Q: What does ML-HSE06 give for BiCa2Na3O6 (space group Fddd)?
A: The predicted electronic band gap is 3.34 eV.

Task: estimate the ML-HSE06 result for Mg2BaRb3F9 (space group P-3m1).
Answer: predicted electronic band gap 8.94 eV

Q: What does ML-HSE06 give for Bi3SbS6 (space group Cm)?
A: The predicted electronic band gap is 1.39 eV.

Task: estimate the ML-HSE06 result for Cs2B6H6 (space group Fm-3m).
Answer: predicted electronic band gap 5.62 eV